Machine-learning estimates for real and hypothetical materials:

When In(101)/YAlO<sub>3</sub>(001) is calculated with ML-r2SCAN+rVV10 with HSE06 band edges, the n-type Schottky barrier height is 3.24 eV.
We ran ML-r2SCAN+rVV10 with HSE06 band edges on Cd(0001) on AlF3(11−20) (rhombohedral trifluoride structure) and found that its n-type Schottky barrier height is 1.11 eV.
When CuPd(110)/B<sub>2</sub>O<sub>3</sub>(01−11) is calculated with ML-r2SCAN+rVV10 with HSE06 band edges, the n-type Schottky barrier height is 3.50 eV.
When Ni(001)/MgWO<sub>4</sub>(010) is calculated with ML-r2SCAN+rVV10 with HSE06 band edges, the n-type Schottky barrier height is 0.74 eV.
When Au(001)/CaZrO<sub>3</sub>(001) is calculated with ML-r2SCAN+rVV10 with HSE06 band edges, the n-type Schottky barrier height is 2.58 eV.
When Sb(0001) on Sb2O3(100) (valentinite structure) is calculated with ML-r2SCAN+rVV10 with HSE06 band edges, the n-type Schottky barrier height is 1.55 eV.
We ran ML-r2SCAN+rVV10 with HSE06 band edges on Rh(111)/MgSiN<sub>2</sub>(010) and found that its n-type Schottky barrier height is 3.20 eV.
When Sn(100)/LiTaO<sub>3</sub>(10−10) is calculated with ML-r2SCAN+rVV10 with HSE06 band edges, the n-type Schottky barrier height is 1.10 eV.
We ran ML-r2SCAN+rVV10 with HSE06 band edges on CuZn(110) on ZnGa2O4(001) (spinel structure) and found that its n-type Schottky barrier height is 1.11 eV.
When Nb(110)/Sc<sub>2</sub>Si<sub>2</sub>O<sub>7</sub>(110) is calculated with ML-r2SCAN+rVV10 with HSE06 band edges, the n-type Schottky barrier height is 1.55 eV.
When TiN(001)/Li<sub>2</sub>O(111) is calculated with ML-r2SCAN+rVV10 with HSE06 band edges, the n-type Schottky barrier height is 3.31 eV.
When Sb(0001) on SrO(001) (rock salt structure) is calculated with ML-r2SCAN+rVV10 with HSE06 band edges, the n-type Schottky barrier height is 3.51 eV.
When Nb(110)/MgGa<sub>2</sub>O<sub>4</sub>(001) is calculated with ML-r2SCAN+rVV10 with HSE06 band edges, the n-type Schottky barrier height is 0.85 eV.
We ran ML-r2SCAN+rVV10 with HSE06 band edges on Cr(110) on CdF2(111) (fluorite structure) and found that its n-type Schottky barrier height is 0.17 eV.
When Pt(111)/BaWO<sub>4</sub>(101) is calculated with ML-r2SCAN+rVV10 with HSE06 band edges, the n-type Schottky barrier height is 3.67 eV.
When RuAl(110)/TiO2-terminated SrTiO<sub>3</sub>(001) is calculated with ML-r2SCAN+rVV10 with HSE06 band edges, the n-type Schottky barrier height is 0.33 eV.
We ran ML-r2SCAN+rVV10 with HSE06 band edges on Sr(111)/ZnO(11−20) and found that its n-type Schottky barrier height is -0.38 eV.
We ran ML-r2SCAN+rVV10 with HSE06 band edges on Co(0001)/LaOBr(001) and found that its n-type Schottky barrier height is 1.42 eV.
We ran ML-r2SCAN+rVV10 with HSE06 band edges on In(101) on CaWO4(001) (scheelite structure) and found that its n-type Schottky barrier height is 0.92 eV.
When NiAl(110)/Li<sub>2</sub>CO<sub>3</sub>(001) is calculated with ML-r2SCAN+rVV10 with HSE06 band edges, the n-type Schottky barrier height is 3.92 eV.
When Os(0001) on TiO2-ended SrTiO3(001) (cubic perovskite structure) is calculated with ML-r2SCAN+rVV10 with HSE06 band edges, the n-type Schottky barrier height is 0.44 eV.
When Cd(0001)/YF<sub>3</sub>(010) is calculated with ML-r2SCAN+rVV10 with HSE06 band edges, the n-type Schottky barrier height is 3.36 eV.
We ran ML-r2SCAN+rVV10 with HSE06 band edges on Co(0001)/CdF<sub>2</sub>(111) and found that its n-type Schottky barrier height is 0.55 eV.
We ran ML-r2SCAN+rVV10 with HSE06 band edges on Fe(110) on BaWO4(001) (scheelite structure) and found that its n-type Schottky barrier height is 1.76 eV.